Surrogate-model predictions

Within ML-estimated HSE06, substitutional La on the Al site paired with an interstitial Na atom at nearest-neighbour distance in alpha-Al2O3 (space group R-3c) is found to have a charge-neutral pair binding energy of 0.44 eV.

Within estimated HSE06, a nearest-neighbor pair of a K_La substitution and Ca at a La site in rhombohedral LaAlO3 (space group R-3c) is found to have a binding energy, neutral complex from neutral partners of 0.69 eV.